Surrogate-model predictions

- rutile tin dioxide [No. 136], As_Sn–Li_Sn complex: estimated HSE06 (remark: shallow levels aren't counted) transition level below conduction band (+1/0) 2.19 eV
- α-alumina, Zr_Al–Clᵢ complex: estimated HSE06 (remark: shallow levels aren't counted) transition level below conduction band (-1/-2) 0.5 eV
- aluminum nitride, Mo_Al–Sn_Al complex: ML-HSE06 (remark: shallow levels aren't counted) transition level below conduction band (+3/+2) 4.23 eV
- Cu2O [Pn-3m], B on Cu's site next to P on O's site: estimated HSE06 (remark: shallow levels aren't counted) transition level below conduction band (0/-1) 0.13 eV
- monoclinic hafnium oxide, Liᵢ–Naᵢ complex: estimated HSE06 (remark: shallow levels aren't counted) transition level below conduction band (+2/0) 0.63 eV
- monoclinic IGZO [No. 10], Ba_In–Ga_Zn complex, long-range-ordered alloy: ML-HSE06 (remark: shallow levels aren't counted) transition level below conduction band (+1/0) 2.5 eV
- h-boron nitride, B_N–Ga_B complex: ML-HSE06 (remark: shallow levels aren't counted) transition level below conduction band (+2/+1) 4.62 eV
- gallium nitride, Zn_Ga–Feᵢ complex: ML-estimated HSE06 (remark: shallow levels aren't counted) transition level below conduction band (+1/0) 1.66 eV
- 2H-molybdenum disulfide [No. 194], C_S–Fᵢ complex: estimated HSE06 (remark: shallow levels aren't counted) transition level below conduction band (-1/-2) 0.13 eV
- β-Ga2O3 [C2/m], W on Ga's site next to Zn on Ga's site: estimated HSE06 (remark: shallow levels aren't counted) transition level below conduction band (+1/0) 1.34 eV
- rutile germanium dioxide, Mg_Ge–Coᵢ complex: surrogate HSE06 (remark: shallow levels aren't counted) transition level below conduction band (+2/+1) 3.58 eV
- germanium, V_Ge–Niᵢ complex: ML-estimated HSE06 (remark: shallow levels aren't counted) transition level below conduction band (-1/-2) 0.39 eV
- m-zirconia, Mg_Zr–Te_O complex: surrogate HSE06 (remark: shallow levels aren't counted) transition level below conduction band (0/-2) 2.68 eV
- ceria (CeO₂), As_O–C_O complex: ML-HSE06 (remark: shallow levels aren't counted) transition level below conduction band (+3/+1) 1.18 eV
- MgO [Fm-3m], Se on O's site next to interstitial O: ML-estimated HSE06 (remark: shallow levels aren't counted) transition level below conduction band (+3/+2) 6.07 eV
- alpha-quartz silica, Mg_Si–Cuᵢ complex: ML-estimated HSE06 (remark: shallow levels aren't counted) transition level below conduction band (0/-1) 4.95 eV
- zinc oxide, F_O–Ta_Zn complex: ML-predicted HSE06 (remark: shallow levels aren't counted) transition level below conduction band (+3/+2) 0.85 eV
- silicon, In_Si–Zn_Si complex: ML-HSE06 (remark: shallow levels aren't counted) transition level below conduction band (0/-1) 0.63 eV
- 4H-silicon carbide, P_C–V_Si complex: surrogate HSE06 (remark: shallow levels aren't counted) transition level below conduction band (-2/-3) 0.36 eV
- tetragonal hafnium silicate [No. 141], S_O–Sr_Hf complex: ML-HSE06 (remark: shallow levels aren't counted) transition level below conduction band (+3/+2) 6.63 eV
- orthorhombic disilicon dinitride oxide [No. 36], pair made of Te incorporated on the O sublattice and the vanadium interstitial: estimated HSE06 (remark: shallow levels aren't counted) transition level below conduction band (0/-1) 1.49 eV
- beta-silicon nitride, pair made of Mg incorporated on the Si sublattice and the vanadium interstitial: ML-predicted HSE06 (remark: shallow levels aren't counted) transition level below conduction band (0/-1) 2.3 eV
- antiferrodistortive strontium titanate, N_O–V_Ti complex: ML-predicted HSE06 (remark: shallow levels aren't counted) transition level below conduction band (0/-2) 1.32 eV
- CuAu-type As₂GaIn, Asᵢ–Liᵢ complex, long-range-ordered alloy: ML-predicted HSE06 (remark: shallow levels aren't counted) transition level below conduction band (+2/0) 0.11 eV